# Properties predicted by machine learning for known or invented materials

ML-r²SCAN run on hexagonal Ag2ZrF6 [No. 189] finished: birefringence = 0.026